Learned estimates of DFT results for known or invented materials.

Q: What does ML-DFT-r2SCAN give for Zr3UC4 in I4132?
A: The size of the spin polarisation at Fermi level is 0.7 %.

Task: estimate the ML-r2SCAN+rVV10 result for cubic VN(100) on a rhombohedral PdCoO2(0001) substrate, lattice match 3.
Answer: shortest distance across 2.06 Å

Task: estimate the ML-r2SCAN+rVV10 result for the Co(0001)/α-cristobalite-type SiO2(101) interface.
Answer: spacing 2.41 Å

Task: estimate the ML-DFT-r2SCAN result for Al14Mn3Hf3C13 in P4132.
Answer: widest phonon gap 62 cm-1

Q: What does ML-DFT-r2SCAN give for Ga4CuIrSr2 in Amm2?
A: The elastic constant (C11) is 109 GPa.

Task: estimate the ML-DFT-r2SCAN result for Ba3Sr2Be10P10 in P312.
Answer: highest polar longitudinal frequency 627 cm-1

Q: What does ML-DFT-r2SCAN give for V2Tl4S11 in C2?
A: The predicted band gap with spin-orbit coupling is 1.15 eV.

Q: What does ML-DFT-r2SCAN give for Fe4TaGe4 in I4/m?
A: The absorption of a small sphere in water (700 to 1350 nm) is 4.53 μm²/μm³.

Q: What does ML-DFT-r2SCAN give for ZrSc5P6 in C2/m?
A: The wavelength (dip in reflectance) is 574 nm.

Task: estimate the ML-r2SCAN+rVV10 result for hexagonal YB2(10-11) on a hexagonal Tb(10-11) substrate.
Answer: contact potential -0.09 eV

Task: estimate the ML-DFT-r2SCAN result for Rh2Sc3Si4 in C2/m.
Answer: absorption of a small sphere in water (700 to 1350 nm) 5.59 μm²/μm³

Q: What does ML-r2SCAN with HSE06 band edges give for silicon incorporated on the boron sublattice (SiB) in KSr4B3O9 in Ama2 (remark: further charges may be stable)?
A: The transition level below conduction band (0/-1) is 1.72 eV.

Task: estimate the ML-DFT-r2SCAN result for Co2Ac2O3S2 in I4/mmm.
Answer: lead of parallel spins over the best other order -88 meV per magnetic atom

Q: What does ML-r2SCAN shifted to the HSE06 gap give for Mg2SrS4 in Fdd2?
A: The onset of direct absorption at 10 per μm is 4.22 eV.

Task: estimate the ML-DFT-r2SCAN result for RuZr2YSrO7 in P312.
Answer: interband ε2 (1.5 eV) 0.544

Task: estimate the ML-DFT-HSE06 result for PbFeLaCaO6 in P-1.
Answer: reflectance below the gap 0.143